Values estimated by a neural network for possibly hypothetical materials.

[ML-r2SCAN+rVV10] film of HfO2 (001) (P42/nmc) on Ca4Sb2O (001) (I4/mmm) (remark: this method failed a lab check): work of separation = 0.8 J/m²
[ML-r²SCAN] solid solution of chlorine in aluminum at a temperature of 600 K: free energy of segregation to grain boundaries = -1.4 eV
[ML-r²SCAN] BiLa3N (space group Pnma, orthorhombic): plasma frequency = 2.2 eV
[ML-DD-r2SCANH with spin-orbit coupling] Na2TiAl2Mo2O12 (space group P2/m): estimated band gap = 5.4 eV